Within ML-r2SCAN with HSE06 band edges, ScRh3/InGaAs2(110) (remark: this method failed a lab check) is found to have a Schottky barrier to the conduction band of -0.13 eV. LaIr2/Ge(111) was studied in ML-r2SCAN with HSE06 band edges (remark: this method failed a lab check), where its Schottky barrier to the conduction band equals 0.51 eV.